Values estimated by a neural network for possibly hypothetical materials

Task: estimate the ML-r²SCAN result for Ni2MnIn (Fm-3m, cubic).
Answer: vibrational contribution to the free energy at 100 K 27 meV atom⁻¹

Task: estimate the ML-r2SCAN+rVV10 result for orthorhombic ScAlN2 (110) [wurtzite (10-10)] on trigonal Si3N4 (10-10).
Answer: shortest interatomic distance across the interface 1.7 angstrom